Machine-learning estimates, not calculations

Crystal & Theory & Remark & Result \\
\hline
bct In(101) on rhombohedral MgTiO$_3$(0001) & ML-r2SCAN+rVV10 & this method failed a lab check: work of separation & work of interfacial separation 0.63 J/m^2 \\
β-TeO$_3$(10-11) on trirutile MgSb$_2$O$_6$(001) & ML-r2SCAN+rVV10 & - & work of interfacial separation 1.89 J/m^2 \\
R-3c AlF3(10-14) on F-43m CuBr(110) & ML-r2SCAN+rVV10 & - & work of interfacial separation 0.3 J/m^2 \\
R-3m PdCoO2(01-15) on P6/mmm LaZn5(0001) & ML-r2SCAN+rVV10 & - & work of interfacial separation 2.96 J/m^2 \\
tetragonal InGaAs$_2$(100) [zincblende (110)] on monoclinic Ba$_3$As$_{14}$(010) & ML-r2SCAN+rVV10 & - & work of interfacial separation 0.51 J/m^2 \\
Zr(0001)/RuO$_2$(100) interface & ML-r2SCAN+rVV10 & this method has passed no lab check, and failed one on pairs that react & work of separation (WoS) 5.8 J/m^2 \\
hexagonal Ta$_4$AlC$_3$(0001) on cubic Si(100) & ML-r2SCAN+rVV10 & this method failed a lab check: work of separation & work of interfacial separation 3.86 J/m^2 \\
Fm-3m ScB12(110) on Fd-3m YIr2(110) & ML-r2SCAN+rVV10 & - & work of interfacial separation 4.93 J/m^2 \\
α-V$_3$S(110) on trigonal AgScSe$_2$(0001) & ML-r2SCAN+rVV10 & this method failed a lab check: work of separation & work of interfacial separation 1.36 J/m^2 \\
P4/nmm PaAs2(001) on P63/mmc Os(0001) & ML-r2SCAN+rVV10 & - & work of interfacial separation 3.07 J/m^2 \\
P63/mmc Co(10-10) on Cmcm VB(010) & ML-r2SCAN+rVV10 & - & work of interfacial separation 5.55 J/m^2 \\
AgMg(110)/NaTaO$_3$(010) interface & ML-r2SCAN+rVV10 & this method failed a lab check: a work of adhesion's change between two substrates & work of separation (WoS) 0.73 J/m^2 \\